Crystal  Symmetry  Functional  Young's modulus [GPa]
Ga8Mo11WN24  Amm2  ML-PBEsol  368